Machine-learning estimates, not calculations

estimated r2SCAN+rVV10 run on cubic YbHg(110)/cubic LaRh₂(100) finished: interface separation energy = 2.4 J/m²
estimated r2SCAN+rVV10 run on hexagonal LiO(10-12)/tetragonal CdZnTe₂(100) [zincblende (110)] finished: interface separation energy = 0.8 J/m²
estimated r2SCAN+rVV10 run on fcc Rh(110)/AlB2-type ThNi₂(10-11) finished: interface separation energy = 4.8 J/m²
estimated r2SCAN+rVV10 run on C40 TaGe₂(10-10)/orthorhombic BiInO₃(010) (remark: this method failed a lab check: work of separation) finished: interface separation energy = 2.1 J/m²
estimated r2SCAN+rVV10 run on hexagonal YCu₅(11-21)/tetragonal CoPt(101) finished: interface separation energy = 3.6 J/m²
estimated r2SCAN+rVV10 run on cubic Ir(111)/cubic TiRu(100) finished: interface separation energy = 5.9 J/m²
estimated r2SCAN+rVV10 run on Fd-3m ScNi2(100) on Fm-3m MgO(100) (remark: this method failed a lab check: work of separation) finished: interface separation energy = 1.1 J/m²
estimated r2SCAN+rVV10 run on cubic Co₂MnGa(110)/tetragonal ScVO₄(101) (remark: this method failed a lab check: work of separation) finished: interface separation energy = 1.2 J/m²
estimated r2SCAN+rVV10 run on I-42d CuGaTe2(110) on Fm-3m RbI(110) finished: interface separation energy = 0.2 J/m²
estimated r2SCAN+rVV10 run on CsCl-type ThTe(110)/β-Ba₂TiO₄(10-1) (remark: this method failed a lab check: work of separation) finished: interface separation energy = 1.3 J/m²
estimated r2SCAN+rVV10 run on tetragonal HfH₂(101)/hexagonal VP(10-10) finished: interface separation energy = 2.3 J/m²
estimated r2SCAN+rVV10 run on marcasite-type CuSe₂(010)/tetragonal ZrS(001) finished: interface separation energy = 0.7 J/m²